Surrogate-model predictions

When La (001) on anti-anatase-structured Mo2N (100) is calculated with ML-predicted r2SCAN+rVV10 (remark: this method has passed no lab check, and failed one on pairs that react), the work of separation W_sep is 2.34 J/m².

When Fm-3m Co2FeAl(110) on I41/a SrAu2O4(110) is calculated with ML-predicted r2SCAN+rVV10 (remark: this method failed a lab check: work of separation), the work of separation W_sep is 3.52 J/m².

We ran ML-predicted r2SCAN+rVV10 on TiO2 (100) [P42/mnm] grown on RuAl2 (111) [Fddd] and found that its work of separation W_sep is 1.62 J/m².

We ran ML-predicted r2SCAN+rVV10 on P-31m Ta2N(0001) on P63/mcm Ta5N6(0001) and found that its work of separation W_sep is 3.66 J/m².

When AuZn (100) [Pm-3m] grown on CuAl (001) [C2/m] is calculated with ML-predicted r2SCAN+rVV10, the work of separation W_sep is 2.77 J/m².

We ran ML-predicted r2SCAN+rVV10 on Ni3C (01-12) [R-3c] grown on Mo2C (010) [Pbcn] and found that its work of separation W_sep is 5.12 J/m².

When CdSe (110) [F-43m] grown on RbTmO2 (10-14) [R-3m] is calculated with ML-predicted r2SCAN+rVV10, the work of separation W_sep is 0.52 J/m².

We ran ML-predicted r2SCAN+rVV10 on Ag2BaSnSe4 (010) [I222] grown on ZnF2 (110) [P42/mnm] and found that its work of separation W_sep is 0.49 J/m².